ML estimates for known or invented materials (not calculations):

When WMo3Se4S4 (P-6m2, #187) (at 300 K) is calculated with ML-r2SCAN+rVV10, the volumetric heat capacity at constant volume is 1.90 MJ/(m³ K).
We ran ML-r2SCAN meta-GGA on C10H8O6Pb (C2/c, #15) (at 300 K) and found that its volumetric heat capacity at constant volume is 1.78 MJ/(m³ K).
When SrMg3TiAs4 (Cm, #8) (at 300 K) is calculated with ML-r2SCAN meta-GGA, the volumetric heat capacity at constant volume is 1.58 MJ/(m³ K).
We ran ML-r2SCAN meta-GGA on CaCuPb14O16 (Pmmm, #47) (at 300 K) and found that its volumetric heat capacity at constant volume is 2.01 MJ/(m³ K).